Estimates, from a fitted model

Columns: ML-estimated atomic volume [Å³]; ML-estimated highest phonon frequency [cm-1]; ML-estimated Debye temperature Θ_D [K]; ML-estimated thermal conductivity [W/(m K)]; ML-estimated shear modulus [GPa]
KHN5O: 13.3, 3113, 270, 1.5, 8.3
Y$_{3}$SbO$_{3}$: 18.6, 531, 346, 2.2, 44.0
KCsPOF$_{5}$: 17.7, 1053, 209, 0.71, 8.9
FeNaK$_{2}$F$_{6}$: 14.5, 532, 387, 2.6, 25.3
Cl$_{4}$Ga$_{3}$H$_{9}$SW: 16.2, 2197, 185, 1.3, 6.3
MnNa$_{4}$As$_{2}$Se$_{8}$: 26, 301, 182, 0.9, 10.0
C5H8AgBrO2: 10.8, 3277, 232, 1.2, 6.3
Rh$_{3}$Ta$_{3}$K$_{4}$S$_{12}$: 24, 441, 198, 1.4, 14.4
monoclinic AlP$_{5}$C$_{6}$I$_{5}$F$_{5}$ (No. 4): 25, 1540, 143, 1.5, 5.1
Na2AgP: 22, 303, 259, 1.5, 16.3
Bi$_{4}$Ag$_{12}$Pr$_{6}$O$_{21}$: 16.7, 576, 243, 1.1, 28.0
Li5BiS3I2: 23, 424, 216, 0.66, 13.7
Au$_{3}$AgNa$_{2}$: 20, 201, 183, 52, 22.9
HgNiMn$_{2}$O$_{6}$: 10.6, 662, 378, 2.8, 55
SnLa$_{2}$Ca$_{6}$Ge$_{3}$S$_{16}$: 24, 419, 293, 0.9, 23.5
YbBNi$_{4}$: 11.9, 482, 340, 22, 65